Estimates, from a fitted model

# ML-estimated highest zone-centre phonon frequency [cm^-1]; ML-estimated linear thermal expansion coefficient [10⁻⁶/K]; ML-estimated bulk modulus B [gigapascals]
Er0.85Tm0.15Si2 = 413 12.6 96
B5EuMgO10 = 1345 5.8 161
Ca0.06Ba0.94Y2O4 = 618 11.0 120
GeSb2S4 = 355 16.8 26.6
FeBr3O9 = 890 23.3 33.0
YCoRuO6 = 737 8.1 158
GaNi2AsO6 = 819 9.2 166
Na2IrBr6 = 239 32.9 15.1
Ca0.09Nb2P2.91O12 = 1246 5.9 59
Si0.02Ge0.98 = 358 6.5 74
K2Cu2TeO6 = 726 18.0 55
Co4Sb12Yb [No. 204] = 258 11.5 93
BiCFO4Sr = 1299 15.0 83
KHgV3O9 [P212121] = 1014 12.0 43.2
Cs2N2Ni = 1084 25.9 23.4
Ca4Ge3N6 = 768 8.3 116
BaFe0.08V0.92O2.9 = 683 12.4 132
InK3N6O12 = 1426 29.1 25.8
La3PdO6 = 614 10.2 132
BF4H6N3Si = 3236 26.4 24.1
Ga3Ru2 = 275 12.0 180
BeAl1.9917Cr0.0067Fe0.0015Ni0.0001O4 = 898 7.3 245
Cl4CrRu = 408 20.0 21.6
B7La2Ru3 = 813 7.7 192
TlBr3 = 220 34.5 12.7
K0.9Rb0.1TaO3 = 613 7.6 185
Cu2GdNbSe6 = 291 12.4 44.0
CrP2RbS6 = 630 20.5 20.7
N3PSr3 = 961 15.9 68
Nd2Rb2S10Ti3 = 431 19.6 40.0
Cr3Fe2As3Se14 = 320 13.8 32.0
BClN2Zn2 = 1411 9.4 85